{"formula": "In0.3125Ga0.6875As0.5625P0.4375/AlAs0.5625Sb0.4375 heterostructure, strained to AlAs0.875Sb0.125 (001)", "xc": "ML-HSE06+SOC", "remark": "this method failed a lab check", "valence-band edge of In0.3125Ga0.6875As0.5625P0.4375 above that of AlAs0.5625Sb0.4375 [eV]": -0.23}
{"formula": "Al0.4375Ga0.5625As/GaAs0.3125P0.6875 heterostructure, strained to In0.375Ga0.625As (001)", "xc": "ML-HSE06+SOC", "remark": "this method failed a lab check", "valence-band edge of Al0.4375Ga0.5625As above that of GaAs0.3125P0.6875 [eV]": -0.12}
{"formula": "In0.4375Ga0.5625As/MgSe0.5Te0.5 heterostructure, strained to GaP0.5Sb0.5 (001)", "xc": "ML-HSE06+SOC", "remark": "this method failed a lab check", "valence-band edge of In0.4375Ga0.5625As above that of MgSe0.5Te0.5 [eV]": 0.77}
{"formula": "Si0.875Ge0.125/GaAs0.8125Sb0.1875 heterostructure, strained to GaAs (001)", "xc": "ML-HSE06+SOC", "remark": "this method failed a lab check", "valence-band edge of Si0.875Ge0.125 above that of GaAs0.8125Sb0.1875 [eV]": -0.30}
{"formula": "Si/Si0.46875Ge0.53125 heterostructure, strained to Si0.25Ge0.75 (001)", "xc": "ML-HSE06+SOC", "remark": "this method failed a lab check", "valence-band edge of Si above that of Si0.46875Ge0.53125 [eV]": -0.26}
{"formula": "In0.375Al0.25Ga0.375As/AlAs on GaAs(001)", "xc": "ML-HSE06+SOC", "remark": "this method failed a lab check", "valence-band edge of In0.375Al0.25Ga0.375As above that of AlAs [eV]": 0.58}
{"formula": "Zn0.1875Cd0.8125Te/Cd0.3125Mg0.6875Te on Hg0.625Mg0.375Te(001)", "xc": "ML-HSE06+SOC", "remark": "this method failed a lab check", "valence-band edge of Zn0.1875Cd0.8125Te above that of Cd0.3125Mg0.6875Te [eV]": 0.47}
{"formula": "In0.875Al0.125As/In0.5Al0.5As0.5625Sb0.4375 heterostructure, strained to InP (001)", "xc": "ML-HSE06+SOC", "remark": "this method failed a lab check", "valence-band edge of In0.875Al0.125As above that of In0.5Al0.5As0.5625Sb0.4375 [eV]": -0.27}
{"formula": "AlN/Mg0.25Cd0.0625Zn0.6875O heterostructure, strained to GaN (10−10)", "xc": "ML-HSE06+SOC", "remark": "this method failed a lab check", "valence-band edge of AlN above that of Mg0.25Cd0.0625Zn0.6875O [eV]": -0.43}
{"formula": "GaAs0.5625P0.4375/InAs heterostructure, strained to In0.25Ga0.75As (001)", "xc": "ML-HSE06+SOC", "remark": "this method failed a lab check", "valence-band edge of GaAs0.5625P0.4375 above that of InAs [eV]": -0.28}
{"formula": "Al0.0625Ga0.9375As0.5P0.5/GaAs0.75P0.25 heterostructure, strained to GaAs (001)", "xc": "ML-HSE06+SOC", "remark": "this method failed a lab check", "valence-band edge of Al0.0625Ga0.9375As0.5P0.5 above that of GaAs0.75P0.25 [eV]": -0.11}
{"formula": "InP/Al0.125Ga0.875As0.6875Sb0.3125 heterostructure, strained to GaAs (001)", "xc": "ML-HSE06+SOC", "remark": "this method failed a lab check", "valence-band edge of InP above that of Al0.125Ga0.875As0.6875Sb0.3125 [eV]": -0.70}
{"formula": "In0.5Ga0.5P/Hg0.125Zn0.875Se heterostructure, strained to GaAs (110)", "xc": "ML-HSE06+SOC", "remark": "this method failed a lab check", "valence-band edge of In0.5Ga0.5P above that of Hg0.125Zn0.875Se [eV]": 0.23}
{"formula": "InP/In0.25Al0.75As heterostructure, strained to InAs (001)", "xc": "ML-HSE06+SOC", "remark": "this method failed a lab check", "valence-band edge of InP above that of In0.25Al0.75As [eV]": -0.13}
{"formula": "GaSb/Al0.125Ga0.875As0.125Sb0.875 heterostructure, strained to GaAs (001)", "xc": "ML-HSE06+SOC", "remark": "this method failed a lab check", "valence-band edge of GaSb above that of Al0.125Ga0.875As0.125Sb0.875 [eV]": 0.17}
{"formula": "In0.625Ga0.375As/Hg0.1875Cd0.8125S heterostructure, strained to InAs0.625P0.375 (110)", "xc": "ML-HSE06+SOC", "remark": "this method failed a lab check", "valence-band edge of In0.625Ga0.375As above that of Hg0.1875Cd0.8125S [eV]": 1.12}
{"formula": "Zn0.0625Cd0.9375Te/CdSe0.375Te0.625 heterostructure, strained to CdTe (110)", "xc": "ML-HSE06+SOC", "remark": "this method failed a lab check", "valence-band edge of Zn0.0625Cd0.9375Te above that of CdSe0.375Te0.625 [eV]": 0.13}
{"formula": "GaAs0.8125P0.1875/Al0.25Ga0.75As0.4375P0.5Sb0.0625 heterostructure, strained to Cd0.375Mg0.625Se (001)", "xc": "ML-HSE06+SOC", "remark": "this method failed a lab check", "valence-band edge of GaAs0.8125P0.1875 above that of Al0.25Ga0.75As0.4375P0.5Sb0.0625 [eV]": 0.14}
{"formula": "GaAs0.0625Sb0.9375/In0.875Ga0.125As heterostructure, strained to InP (001)", "xc": "ML-HSE06+SOC", "remark": "this method failed a lab check", "valence-band edge of GaAs0.0625Sb0.9375 above that of In0.875Ga0.125As [eV]": 0.68}
{"formula": "In0.5Al0.125Ga0.375P/InSb heterostructure, strained to In0.875Al0.125P (001)", "xc": "ML-HSE06+SOC", "remark": "this method failed a lab check", "valence-band edge of In0.5Al0.125Ga0.375P above that of InSb [eV]": -1.51}
{"formula": "Cd0.0625Mg0.9375Se0.9375Te0.0625/In0.125Al0.375Ga0.5As0.1875Sb0.8125 heterostructure, strained to In0.375Al0.625As (001)", "xc": "ML-HSE06+SOC", "remark": "this method failed a lab check", "valence-band edge of Cd0.0625Mg0.9375Se0.9375Te0.0625 above that of In0.125Al0.375Ga0.5As0.1875Sb0.8125 [eV]": -2.13}
{"formula": "In0.75Al0.25P/Al0.75Ga0.25As0.1875Sb0.8125 heterostructure, strained to InP (001)", "xc": "ML-HSE06+SOC", "remark": "this method failed a lab check", "valence-band edge of In0.75Al0.25P above that of Al0.75Ga0.25As0.1875Sb0.8125 [eV]": -0.91}
{"formula": "Al0.4375Ga0.5625Sb/AlAs0.3125Sb0.6875 heterostructure, strained to InP (110)", "xc": "ML-HSE06+SOC", "remark": "this method failed a lab check", "valence-band edge of Al0.4375Ga0.5625Sb above that of AlAs0.3125Sb0.6875 [eV]": 0.55}
{"formula": "GaSb/In0.1875Al0.8125As0.5Sb0.5 heterostructure, strained to InP (001)", "xc": "ML-HSE06+SOC", "remark": "this method failed a lab check", "valence-band edge of GaSb above that of In0.1875Al0.8125As0.5Sb0.5 [eV]": 0.80}